Estimates from a network trained on simulations for known or invented materials:

Compound	Space group	Case	Method	Lattice thermal conductivity in 100 nm grains [W/(m K)]
GeSe	#62	at 300 K	ML-r2SCAN+rVV10	3.36
Ge2OS2	Cc	at 300 K	ML-r2SCAN+rVV10	1.86
ZnAlTaLi3F13	#147	at 300 K	ML-r²SCAN	1.77
InGeSbO6	P42nm	at 300 K	ML-r²SCAN	10.3